{"formula": "Ca3 Ge9 Mg2", "sg": "Immm", "xc": "ML-r²SCAN", "plasma frequency [eV]": 4.19}
{"formula": "Rh2Ge/diamond(111) interface", "xc": "ML-r²SCAN", "interfacial energy σ [J m-2]": 3.68}
{"formula": "LaTeO3·2H2O (0 0 1)", "sg": "P21/c", "case": "from the bulk band edges", "xc": "ML-r²SCAN", "VBM depth below vacuum [eV]": 6.03}
{"formula": "Hf2CAu2", "sg": "R-3m", "xc": "ML-r2SCAN+rVV10", "bulk modulus K [GPa]": 165}
{"formula": "non-crystalline Bi–La–Ca–O (28.3 at.% Bi, 9.7 at.% La, 2.4 at.% Ca and 59.5 at.% O)", "xc": "ML-r2SCAN+rVV10", "remark": "a learned potential made the glass", "volumetric mass density [g cm⁻³]": 7.44}
{"formula": "F4 Fe1", "sg": "C2/c", "xc": "ML-r2SCAN+U+rVV10 and HSE06", "ε∞": 2.93}
{"formula": "non-crystalline Mg–La–Si–O (17.9 at.% Mg, 14.2 at.% La, 9.6 at.% Si and 58.3 at.% O)", "xc": "ML-HSE", "remark": "a learned potential made the glass", "predicted electronic gap counting tail states [eV]": 5.22}
{"formula": "B1 Cd2 O5 Tl1", "sg": "C2/m", "xc": "ML-r²SCAN", "electronic part of the relative permittivity at the r²SCAN level": 4.72}
{"formula": "non-crystalline Hf–Zr–Al–O–N (31 at.% Hf, 5.9 at.% Zr, 2.4 at.% Al, 28 at.% O and 32.8 at.% N)", "xc": "ML-r2SCAN with HSE06's shift", "remark": "a learned potential made the glass; this method failed a lab check", "predicted Tauc bandgap Eg [eV]": 3.12}
{"formula": "I41/amd Sn(100) on Cmcm YGe(010)", "xc": "ML-r2SCAN+rVV10", "remark": "this method failed a lab check", "interface separation energy [J m-2]": 1.61}
{"formula": "TiN on top of a-ZrO2", "xc": "ML-r²SCAN", "remark": "a learned potential made the glass; this method failed a lab check", "effective work function (EWF) [eV]": 3.64}
{"formula": "Sr23Hf4NbB6O33", "sg": "P3", "xc": "ML-r²SCAN", "predicted band gap Eg [eV]": 0.21}
{"formula": "Os1 S1 Sb1", "sg": "P21/c", "case": "point defect Cr_Sb", "xc": "ML-r2SCAN+rVV10 with HSE06 band edges", "remark": "further charges may be stable", "(+/0) level relative to the valence band maximum [eV]": 0.32}
{"formula": "O4 Si1 Zr1", "sg": "Cmmm", "case": "point defect V_O⁰, oxygen chemical potential at its upper limit", "xc": "ML-r²SCAN", "E_form [eV]": 6.04}
{"formula": "Ca(111) on Si-terminated RuSi(111)", "xc": "ML-r2SCAN+rVV10", "remark": "this method failed a lab check", "work of interfacial separation per unit area [J m-2]": 2.45}
{"formula": "Ca2 Ga1", "sg": "Pnma", "case": "Ga_Ca–Ca_Ga double antisite, charge: 0", "xc": "ML-r²SCAN", "energy cost of swapping two nearby atoms [eV]": 2.17}